Estimates for ideal, clean interfaces

Crystal & Functional & Remark & Result \\
\hline
orthorhombic CoGe2(110)/tetragonal CuInSe2(110) junction & ML-r²SCAN+rVV10 & this method failed a lab check: work of separation & work per unit area to separate the interface into two free surfaces 1.4 J/m2 \\
HfO2(001) (tetragonal zirconia type) with a CuAu(101) overlayer & ML-r²SCAN+rVV10 & this method failed a lab check: a work of adhesion's change between two substrates & reversible work per unit area to separate the interface into two free surfaces 0.8 J/m2 \\
L12 Ni3Si(111)/wurtzite-derived Mg2PN3(100) junction & ML-r²SCAN+rVV10 & this method failed a lab check: work of separation & work per unit area to separate the interface into two free surfaces 1.5 J/m2 \\
Im-3m Mo(111) on R-3m RbSmO2(10-14) & ML-r²SCAN+rVV10 & this method failed a lab check: work of separation & work per unit area to separate the interface into two free surfaces 1.5 J/m2 \\